# Surrogate-model predictions for real and hypothetical materials (not simulated directly)

When Cu₄La₄O₄Se₃Te in P4mm is calculated with ML-DFT-r2SCAN, the largest thickness coupling k2 is 0.10 %.
When TlRbK₂O₂ in Ima2 is calculated with ML-r2SCAN shifted to the HSE06 gap, the birefringence at long wavelengths is 0.070.